# Estimates from a network trained on simulations for possibly hypothetical materials

* FrRbZnCuRh2F12 (P-1): ML-HSE06 predicted bandgap energy 3.2 eV
* BiCu4Al7O16 (P2/m): ML-HSE06 predicted bandgap energy 2.7 eV
* orthominasragrite (VO(SO4)·5H2O): ML-HSE06 predicted bandgap energy 4.5 eV
* Cs5F26O4SbTe4 (P1): ML-HSE06 predicted bandgap energy 5.1 eV